Machine-learning estimates (not calculations):

## orthorhombic ZrCa2O4 (Pbam, #55), Al replacing Zr (Al_Zr)
ML-r2SCAN with HSE06 band edges results
remark: further charges may be stable
acceptor ionization energy (1−/0): 1.25 eV

## tetragonal Hf3K2B8O9 (I4mm, #107), Co replacing O (Co_O)
ML-r2SCAN with HSE06 band edges results
remark: further charges may be stable
acceptor ionization energy (1−/0): 0.77 eV

## tetragonal BeZn3Te4 (I-42m, #121), Li replacing Zn (Li_Zn)
ML-r2SCAN+rVV10 with HSE06 band edges results
remark: further charges may be stable
acceptor ionization energy (1−/0): 0.06 eV

## orthorhombic LaBa3F9 (Pnma, #62), La interstitial (La_i)
ML-r2SCAN with HSE06 band edges results
remark: further charges may be stable
acceptor ionization energy (1−/0): 8.13 eV

## triclinic K2ZnSbS4H (P-1, #2), N replacing S (N_S)
ML-hybrid DFT (HSE06) results
remark: further charges may be stable
acceptor ionization energy (1−/0): 1.41 eV

## monoclinic AlGa3N4 (Pm, #6), Mg replacing Al (Mg_Al)
ML-r2SCAN with HSE06 band edges results
remark: further charges may be stable
acceptor ionization energy (1−/0): 0.49 eV

## orthorhombic ruthenium sesquisilicide, Hf replacing Si (Hf_Si)
ML-r2SCAN with HSE06 band edges results
remark: further charges may be stable
acceptor ionization energy (1−/0): 1.14 eV

## monoclinic Sr5Ge2N6 (C2/c, #15), Li replacing Sr (Li_Sr)
ML-hybrid DFT (HSE06) results
remark: further charges may be stable
acceptor ionization energy (1−/0): 0.43 eV

## MgBi2O4 (P42/mbc), Sn on Bi's site
ML-hybrid DFT (HSE06) results
remark: further charges may be stable
acceptor ionization energy (1−/0): 1.95 eV

## InAlSb2 (P-4m2), Mg on In's site
ML-r2SCAN+rVV10 with HSE06 band edges results
remark: further charges may be stable
acceptor ionization energy (1−/0): 0.02 eV

## tetragonal gallium vanadate (I-4, #82), Mg replacing Ga (Mg_Ga)
ML-r2SCAN with HSE06 band edges results
remark: further charges may be stable
acceptor ionization energy (1−/0): 1.64 eV

## Ba8Ga10O5(BO3)12 (P-1), interstitial O
ML-hybrid DFT (HSE06) results
remark: further charges may be stable
acceptor ionization energy (1−/0): 2.62 eV

## PKU-5 (Al4B6O15), C on O's site
ML-r2SCAN with HSE06 band edges results
remark: further charges may be stable
acceptor ionization energy (1−/0): 3.68 eV

## tetragonal zinc molybdate (I-4, #82), N replacing O (N_O)
ML-r2SCAN with HSE06 band edges results
remark: further charges may be stable
acceptor ionization energy (1−/0): 3.02 eV

## triclinic AlInCu2Se2S2 (P1, #1), S-site vacancy (V_S)
ML-r2SCAN with HSE06 band edges results
remark: further charges may be stable
acceptor ionization energy (1−/0): 1.59 eV

## monoclinic AlBaLiAs2 (C2/m, #12), O replacing As (O_As)
ML-r2SCAN with HSE06 band edges results
remark: further charges may be stable
acceptor ionization energy (1−/0): 1.28 eV

## monoclinic ZnCdSe2 (Cm, #8), Ga replacing Se (Ga_Se)
ML-hybrid DFT (HSE06) results
remark: further charges may be stable
acceptor ionization energy (1−/0): 1.48 eV

## BiAlO3 (Pnma), Bi on O's site
ML-r2SCAN with HSE06 band edges results
remark: further charges may be stable
acceptor ionization energy (1−/0): 2.62 eV

## cubic Al3GaAs4 (P-43m, #215), Cr replacing Ga (Cr_Ga)
ML-r2SCAN with HSE06 band edges results
remark: further charges may be stable
acceptor ionization energy (1−/0): 1.10 eV

## trigonal zinc sulphide (P3m1, #156), Co replacing Zn (Co_Zn)
ML-r2SCAN with HSE06 band edges results
remark: further charges may be stable
acceptor ionization energy (1−/0): 2.84 eV

## Ga5As3S3 (Pmm2), As on S's site
ML-hybrid DFT (HSE06) results
remark: further charges may be stable
acceptor ionization energy (1−/0): 0.43 eV

## Pd(NO3)2 (P21/c), Sm on Pd's site
ML-DD-RSH-CAM results
remark: further charges may be stable; 4f levels left out
acceptor ionization energy (1−/0): 4.20 eV

## hexagonal W3Ru2Sr5N10 (P6_3/mmc, #194), N-site vacancy (V_N)
ML-r2SCAN with HSE06 band edges results
remark: further charges may be stable
acceptor ionization energy (1−/0): 0.93 eV

## orthorhombic calcium fluoride (Pnma, #62), Na replacing Ca (Na_Ca)
ML-hybrid DFT (HSE06) results
remark: further charges may be stable
acceptor ionization energy (1−/0): 1.18 eV